Machine-learned estimates follow: all values approximate what the named method would give, and none is a calculation or measurement. Some random noise has been added.

The dopant segregation energy (positive if the dopant prefers the semiconductor interior to every interface site) for a single C interstitial at the Si(111) face beneath a layer of Zr5Ge3 (remark: an idealized interface), according to estimated r2SCAN, is about -2.73 eV.
Q: What is the estimated HSE06 pair stabilization energy (energy saved by combining two neutral defects into a neutral complex) for the nearest-neighbour pair of Ni at a site normally held by Si and the Se_Si substitutional defect in silicon? A: 2.49 eV.
Estimated best-site segregation energy for one In atom in place of a host Si atom at the junction of Sn and Si(001) (remark: an idealized interface) (estimated r2SCAN): -0.81 eV.
The estimated r2SCAN value of the segregation energy for an interface between V3Ge and Si(110) containing interstitial O (remark: an idealized interface) is -0.2 eV.
Our estimated r2SCAN estimate of the minimum segregation energy (interface minus semiconductor interior, at the most favourable site) for interstitial Ni at an interface site in the HfN/Si(001) stack (remark: an idealized interface) is -0.89 eV.
When the defect in Ge made by adding interstitial O to a monovacancy with one C substituted in its first shell is treated with estimated HSE06, the sequential binding energy (energy with which the preformed neutral cluster holds one further neutral interstitial) is 2.1 eV.
Modelling C at an interstitial site in the first coordination shell of the Pd-on-Mg substitution in MgO with estimated HSE06, one finds that the complex binding energy (sum of the two neutral formation energies minus that of the neutral pair) is 5.7 eV.
The predicted binding energy (separated minus paired, all defects neutral) for the V_O defect in orthorhombic Si2N2O after capturing an interstitial Ta atom, using estimated HSE06, is about 3.3 eV.
Method: estimated HSE06; property: defect binding energy (pair and separate parts all uncharged, positive means bound); structure: the Se_O substitutional defect with substitutional Br on the O site as its nearest neighbour in GeO2 (P42/mnm); value: -0.2 eV.
What does estimated r2SCAN give for the relaxed film-substrate work of separation of the interface between RuAl(110) and NaCl(110) (rock salt structure) containing Cr at a dose of 1.4e15 cm^-2 (remark: not checked against measurements)? 0.7 J/m2.
